Estimated by a model fitted to DFT

{"compound": "I-42m V3S(110) on Fm-3m YB12(110)", "method": "ML-predicted r2SCAN+rVV10", "work of separation [J/m²]": 3.61}
{"compound": "P-62m Pd2Ge(10-10) grown on I4/m Hf5Te4(110)", "method": "ML-predicted r2SCAN+rVV10", "work of separation [J/m²]": 1.88}